Estimates, from a fitted model

Columns: ML-estimated electron effective mass m_e* [m_e]; ML-estimated highest zone-center phonon frequency [THz]; ML-estimated high-frequency dielectric constant; ML-estimated bandgap [eV]; ML-estimated coefficient of thermal conductivity [W m⁻¹ K⁻¹]
RbHgAs is 0.0499 5.29 10 0.17 1.43
Mg2Si0.1Ge0.9 is 0.280 8.14 14 0.70 4.26
Ba3Ge3SbAs7 is 0.323 8.71 12 0.78 1.01
As3In4P is 0.0313 9.08 11 0.59 12.4
rubidium thallium iodide (RbTlI2) is 0.457 2.74 4.2 3.1 0.437
aluminum indium arsenide (AlIn3As4) is 0.0501 10.5 11 0.9 7.1
sodium silver sulfide (Na2Ag4S3) is 0.247 8.27 6.4 1.4 0.51
K2PtF0.18Cl5.82 is 0.78 11.0 3.2 2.1 0.85